- Ti$_{9}$Nb$_{4}$Fe$_{6}$Co$_{14}$Rh$_{3}$ (100) (space group P4/nmm): ML-r2SCAN meta-GGA work function 4.51 eV
- Ca$_{2}$Zn$_{7}$ (0001) (space group R$\bar{3}$m): ML-r2SCAN meta-GGA work function 2.71 eV
- Hf$_{2}$Nb$_{2}$C$_{3}$ (31$\bar{1}$) (space group C2/m): ML-r2SCAN meta-GGA work function 3.75 eV
- Ga$_{5}$Cu$_{5}$Ag$_{5}$Pd$_{2}$Au$_{3}$ (311) (space group F$\bar{4}$3m): ML-r2SCAN meta-GGA work function 4.51 eV
- NaRh$_{2}$Ge$_{2}$ (103) (space group I4/mmm): ML-r2SCAN meta-GGA work function 4.20 eV
- Rb3Ti3NbO7 (space group Cm), (021) surface: ML-r²SCAN+rVV10 work function 2.28 eV
- Th$_{2}$AlSi$_{2}$ (110) (space group Immm): ML-r2SCAN meta-GGA work function 3.69 eV
- LaHf$_{2}$Ni$_{6}$BRu (103) (space group P4/mmm): ML-r2SCAN meta-GGA work function 3.76 eV
- Sr6Zn5Ga (space group Cmmm), (010) surface: ML-r2SCAN meta-GGA work function 2.83 eV
- Sc$_{2}$Re$_{3}$In (0001) (space group R$\bar{3}$m): ML-r2SCAN meta-GGA work function 3.65 eV
- La$_{5}$Zn$_{4}$Si$_{9}$Rh$_{3}$ (001) (space group P4/mmm): ML-r2SCAN meta-GGA work function 3.46 eV
- Ca$_{2}$PbC$_{2}$ (012) (space group P2$_{1}$/m): ML-r2SCAN meta-GGA work function 3.20 eV
- ThCo (310) (space group I4$_{1}$32): ML-r2SCAN meta-GGA work function 3.03 eV
- ScAuGa (100) (space group Pnma): ML-r2SCAN meta-GGA work function 2.94 eV
- Ti4Co5RhAu3 (space group R-3), (01-12) surface: ML-DFT (PBEsol) work function 4.48 eV
- Sc$_{4}$Co$_{3}$CuSn$_{4}$Rh$_{2}$ (01$\bar{1}$2) (space group P3m1): ML-r2SCAN meta-GGA work function 3.96 eV
- Zr$_{2}$AlZn$_{3}$Sn$_{9}$W$_{18}$ (110) (space group I4mm): ML-DFT (PBEsol) work function 4.47 eV
- Zr$_{3}$TaAl$_{4}$ (10$\bar{1}$4) (space group R$\bar{3}$m): ML-r2SCAN meta-GGA work function 3.83 eV
- CaPt2Cu3 (space group P6/mmm), (30-31) surface: ML-r2SCAN meta-GGA work function 4.04 eV
- InN (indium nitride) (space group Cmcm), (001) surface: ML-r²SCAN+rVV10 work function 4.71 eV
- Sc$_{3}$NaS (100) (space group Pnma): ML-r2SCAN meta-GGA work function 3.05 eV
- Tb$_{2}$ZnCu$_{9}$Ni$_{3}$Pd$_{4}$ (10$\bar{1}$3) (space group P$\bar{6}$m2): ML-r2SCAN meta-GGA work function 4.17 eV
- MgSc8 (space group Cmcm), (131) surface: ML-DFT (PBEsol) work function 3.53 eV
- ScMgZr$_{2}$Tc$_{8}$ (11$\bar{2}$0) (space group P3m1): ML-r2SCAN meta-GGA work function 4.17 eV